formula; theory; remark; interface separation energy [J m⁻²]
Re(0001) deposited on BaO(110); ML-r²SCAN+rVV10; this method failed a lab check; 1.39
Tl(0001) deposited on SrF2(111); ML-r²SCAN+rVV10; this method failed a lab check; 0.31
Fe(110) deposited on Ti-terminated Ti2SC(0001); ML-r²SCAN+rVV10; this method failed a lab check; 4.59
Al3Sc(111) deposited on C49-type TiSi2(111); ML-r²SCAN+rVV10; this method failed a lab check; 2.13
Zr(0001) deposited on Al-terminated Ti2AlC(0001); ML-r²SCAN+rVV10; this method failed a lab check; 3.44
Cu(111) deposited on HfSiO4(101); ML-r²SCAN+rVV10; this method failed a lab check; 1.09
Pd(111) deposited on KBr(110); ML-r²SCAN+rVV10; this method failed a lab check; 0.66
Ni(111) on LaGaO3(100) (orthorhombic perovskite structure); ML-r²SCAN+rVV10; this method failed a lab check; 1.59